ML estimates for known or invented materials:

- Bi12Sc11AlO48 (bismuth scandium aluminum oxide) (C2, No. 5): ML-r²SCAN electron effective mass m* 0.5 m₀
- PbSnO3/CaSnO3 on PbHfO3(001): an ML model of a dielectric-dependent hybrid + SOC (remark: this method failed a lab check) conduction band offset Ec(CaSnO3) − Ec(PbSnO3) 0.1 eV
- a-PbO-Bi2O3-WO3 (29.4 mol% WO3 and 17.6 mol% Bi2O3, balance PbO): ML-r2SCAN+rVV10 (remark: a learned potential made the glass) density ρ 7.9 g cm⁻³
- junction between β-AlIn0.5Ga0.5O3 and β-AlGaO3, pseudomorphic on β-Al0.25In0.25Ga1.5O3(010): an ML model of a dielectric-dependent hybrid + SOC (remark: this method failed a lab check) conduction band offset Ec(β-AlGaO3) − Ec(β-AlIn0.5Ga0.5O3) 1.0 eV
- Zr17Si18 (zirconium silicide) (C2/m, No. 12), (111) surface plane: ML-r²SCAN surface energy γ 1.7 J/m^2
- crystalline ScTa on amorphous Al2O3: ML-r²SCAN (remark: a learned potential made the glass) work of adhesion Wad for rigid separation 4.3 J/m^2
- Ti(0001) in contact with TiSi(001): ML-r2SCAN+rVV10 (remark: this method failed a lab check) interface separation energy 3.9 J/m^2
- Na7BiMn2HgTeO12 (P2, No. 3), temperature: 300: ML-r²SCAN isotope-pure κph at T = 300 K, averaged over directions (BTE, r2SCAN) 1.7 W/(m·K)
- InAs/a-Nb0.9Ge0.1O2.1N0.23 interface: ML-r2SCAN with hybrid band edges (remark: a learned potential made the glass; this method failed a lab check) CBO (Nb0.9Ge0.1O2.1N0.23 relative to InAs) 1.9 eV
- yttrium phosphate (I41/amd, No. 141), selenium-for-oxygen substitution (Se(O)), in the growth environment that most promotes this defect: ML-r2SCAN with HSE06 band edges (remark: further charges may be stable) defect formation energy with EF halfway between the VBM and CBM 2.5 eV
- SrCu2(PO4)2 (P-1): ML-r²SCAN bulk modulus B0 73 GPa
- YCo3B2 (yttrium cobalt boride) (P6/mmm, No. 191), (10-11) surface plane: ML-r²SCAN surface energy γ 2.4 J/m^2
- junction between In0.375Ga0.625As and InAs, pseudomorphic on GaAs0.125P0.875(001): ML-HSE06 + SOC (remark: this method failed a lab check) conduction band offset Ec(InAs) − Ec(In0.375Ga0.625As) -0.5 eV
- TiFeW3O3 (titanium iron tungsten oxide) (R-3m, No. 166): ML-r²SCAN plasma frequency ωp 2.9 eV
- PrSnGeBO7 (Pm, No. 6): ML-r2SCAN+rVV10 valence-band hole effective mass 5 m₀
- Ta41Al37Zn22 metallic glass: ML-r²SCAN (remark: a learned potential made the glass) density ρ 10.0 g cm⁻³
- Ca42Ta33B25 metallic glass: ML-r²SCAN (remark: a learned potential made the glass) formation energy E_f 0.1 eV atom⁻¹
- Ba2MnSnTe5 (Cmc21), (110) surface: ML-RPBE RPBE ΔE_ads(*C) 4.3 eV
- Mn5CP2 (C2/m), (001) surface: ML-RPBE energy of adsorption of OH (GGA-RPBE) -0.6 eV
- Rb4Au2O (rubidium gold oxide) (I4/mmm, No. 139), (112) surface plane: ML-r²SCAN surface energy γ 0.2 J/m^2
- K2Mg5Sn3As5P3 (P4/mmm, No. 123): ML-r2SCAN and r2SCAN+rVV10 high-frequency dielectric constant ε∞ 8.0
- a-HfO2-SiO2-Al2O3 (45.7 mol% SiO2 and 1.5 mol% Al2O3, balance HfO2): ML-r2SCAN+rVV10 (remark: a learned potential made the glass) formation energy E_f -3.3 eV atom⁻¹
- body-centered tetragonal indium, dilute Ni solute: ML-r²SCAN solution energy relative to the elemental solute 0.9 eV
- BiAlSe3 (bismuth aluminum selenide) (Ama2, No. 40), manganese-for-aluminum substitution (Mn(Al)), in the growth environment that most promotes this defect: ML-r2SCAN+rVV10 with HSE06 band edges (remark: further charges may be stable) defect formation energy with EF halfway between the VBM and CBM 0.2 eV
- junction between In0.6875Al0.3125As and GaAs0.4375P0.5625, pseudomorphic on In0.25Ga0.75As(001): ML-HSE06 + SOC (remark: this method failed a lab check) valence band offset Ev(In0.6875Al0.3125As) − Ev(GaAs0.4375P0.5625) 0.0 eV
- RbAgBeCl4 (rubidium silver beryllium chloride) (P-3, No. 147): ML-HSE06 predicted energy band gap 5.1 eV
- HfTaSi (hafnium tantalum silicide) (Fmmm, No. 69): ML-r²SCAN bulk modulus B0 185 GPa
- S2PdAg (P4/mmm), (102) surface: ML-r²SCAN work function Φ 5.4 eV
- CuMnV5O12 (copper manganese vanadium oxide) (P1, No. 1): ML-r2SCAN+U valence-band hole effective mass 7 m₀
- V6NiSi (vanadium nickel silicide) (Pm-3, No. 200), (111) surface plane: ML-r²SCAN work function Φ 3.9 eV
- Sr2EuCl7 (P21/c): ML-r2SCAN+rVV10 valence-band hole effective mass 9 m₀
- Ca2Ru3O10 (C2/m), (100) surface: ML-r2SCAN+rVV10 ionisation energy 5.0 eV